Ni₃Ge in contact with c-BN(001) / ML-r2SCAN / interface energy: 4.28 J/m²
ScPt₃ in contact with Ge(110) / ML-r2SCAN / interface energy: 0.28 J/m²
NbPd₃ in contact with AlP(110) / ML-r2SCAN / interface energy: 0.65 J/m²
CrB in contact with InAlAs₂(110) / ML-r2SCAN / interface energy: 2.13 J/m²
LaS in contact with ZnO(0001) / ML-r2SCAN / interface energy: -1.88 J/m²
RuAl in contact with Cd₂SeTe(001) / ML-r2SCAN / interface energy: 0.94 J/m²
Lu₅Si₃ in contact with AlGaSb₂(001) / ML-r2SCAN / interface energy: 0.14 J/m²
ScNi₂Ga in contact with Si(110) / ML-r2SCAN / interface energy: -0.07 J/m²
Zr₅Si₃ in contact with AlN(101̄0) / ML-r2SCAN / interface energy: 2.06 J/m²
FeAl in contact with ZnSe(001) / ML-r2SCAN / interface energy: 0.76 J/m²
Tl in contact with CdSe(0001̄) / ML-r2SCAN / interface energy: 0.03 J/m²
Ru in contact with F-terminated diamond(111) / ML-r2SCAN / interface energy: -2.40 J/m²
ErZn₁₂ in contact with InAlAs₂(110) / ML-r2SCAN / interface energy: 0.67 J/m²
Ta in contact with AlGaAs₂(110) / ML-r2SCAN / interface energy: 0.56 J/m²
VNi₂Ga in contact with diamond(111) / ML-r2SCAN / interface energy: 3.18 J/m²
Hf in contact with c-BN(110) / ML-r2SCAN / interface energy: 1.33 J/m²
Pb in contact with Ga₂AsSb(110) / ML-r2SCAN / interface energy: 0.46 J/m²
HfN in contact with Cd₂SeTe(001) / ML-r2SCAN / interface energy: 0.67 J/m²
ZrAl₃ in contact with AlGaN₂(0001) / ML-r2SCAN / interface energy: 0.83 J/m²
ScRh₃ in contact with ZnS(001) / ML-r2SCAN / interface energy: -0.17 J/m²
Nb5Si3 on Cd2SeTe(110) / ML-r2SCAN / interface energy: 1.23 J/m²
ZrCr₂ in contact with Ge(001) / ML-r2SCAN / interface energy: -0.11 J/m²
LaPt₅ in contact with Si(110), with H segregated at the interface / ML-r2SCAN / interface energy: -0.59 J/m²
TaAl₃ in contact with Ge(001) / ML-r2SCAN / interface energy: 1.23 J/m²